ML estimates for known or invented materials (not simulated directly):

Sr0.5Ca0.5SnO3/CaZr0.75Sn0.25O3 on SrTiO3(001) / an ML model of a dielectric-dependent hybrid+SOC (remark: this method failed a lab check) / valence-band offset (Sr0.5Ca0.5SnO3 minus CaZr0.75Sn0.25O3): -0.25 eV
Y0.5La0.5ScO3/PbTiO3 heterojunction, strained to La0.5Y0.5ScO3 (001) / an ML model of a dielectric-dependent hybrid+SOC (remark: this method failed a lab check) / valence-band offset (La0.5Y0.5ScO3 minus PbTiO3): -1.17 eV